Surrogate-model predictions

compound & theory & remark & work of separation [J/m²] \\
\hline
cubic RuSi(110)/orthorhombic SrSnO3(001) junction & ML-r2SCAN+rVV10 & - & 2.1 \\
Pnnm CrB4(100) on Pmc21 InGaN2(100) [wurtzite (11-20)] & ML-r2SCAN+rVV10 & this method failed a lab check: work of separation & 3.05 \\